Estimated by a model fitted to DFT

At the surrogate r²SCAN+rVV10 level, a CoGa3(100) [P42/mnm]/TiO2(100) [P42/mnm] junction (remark: this method failed a lab check: work of separation) shows a work of separation (WoS) of 0.99 J m⁻².

At the surrogate r²SCAN+rVV10 level, an Ir(100) [Fm-3m]/HfN(100) [Fm-3m] junction shows a work of separation (WoS) of 4.36 J m⁻².

According to surrogate r²SCAN+rVV10, Pbca HfO2(010) on P63/mmc Li3P(0001) has a work of separation (WoS) of 1 J m⁻².

According to surrogate r²SCAN+rVV10, a GaN(11-20) [P63mc]/K3P(10-10) [P63/mmc] junction has a work of separation (WoS) of 0.76 J m⁻².

At the surrogate r²SCAN+rVV10 level, a BaTiO3(11-20) [R3m]/SnO2(100) [P42/mnm] junction shows a work of separation (WoS) of 1.5 J m⁻².

According to surrogate r²SCAN+rVV10, a NbB(001) [Cmcm]/V2AlC(0001) [P63/mmc] junction has a work of separation (WoS) of 4.66 J m⁻².

At the surrogate r²SCAN+rVV10 level, a Cs2SnCl6(110) [Fm-3m]/Cu2ZnSiTe4(110) [I-42m] junction shows a work of separation (WoS) of 0.2 J m⁻².

According to surrogate r²SCAN+rVV10, a Sr2TiO4(001) [I4/mmm]/PbTiO3(110) [Pm-3m] junction has a work of separation (WoS) of 1.02 J m⁻².